Rough figures, taken from calculations and perturbed at random.

The entry for Pb in place of Ge or Si at the interface of Ge on Si0.25Ge0.75(001) (1.59×10¹⁴ per cm²) (remark: the alloy is an ordered stand-in) records the approximate DFT (r2SCAN) shift of the band offsets (Ge less Si0.25Ge0.75) as 0.0 eV.
At the approximate HSE06 (Ansatz, unrelaxed) level, the shift of the electron barrier for substitutional P on Si site 1 (2 Ge and 2 Si neighbors) in layer 5 of the a-Ti$_{0.33}$(Si,Ge)0.67/Si$_{0.5}$Ge$_{0.5}$ interface (sample 2) is about -1.31 eV.
Entry for Mg on C's site next to P on C's site in C (Fd-3m): approximate hybrid DFT (HSE06) binding energy (positive if they attract) (between neutral defects) = about 4.1 eV.
Within the approximate HSE06 + SOC approximation, the electron barrier from the first layer into the second for the interface of Si$_{0.09375}$Ge$_{0.90625}$ with Si$_{0.5}$Ge$_{0.5}$, coherently strained to (001)-oriented Si$_{0.5}$Ge$_{0.5}$ takes the value -0.30 eV.
Turning to Hf migration by the interstitial mechanism in Sc2O3 (Ia-3, bixbyite, charge +4) (remark: In r2SCAN another form that isn't compact lies up to 0.1 eV below the one that the barrier counts from), the approximate hybrid DFT (HSE06) migration barrier (in all three dimensions) amounts to 2.6 eV.
